Surrogate-model predictions

| Formula | Case | Functional | Result |
|---|---|---|---|
| orthorhombic Si2N2O | mobile interstitial I [+1] | ML-predicted r2SCAN | migration barrier 0.71 eV |
| zinc-blende GaAs | Br substituting As and migrating via a As vacancy in the +3 charge state | surrogate HSE06 | migration energy 2.43 eV |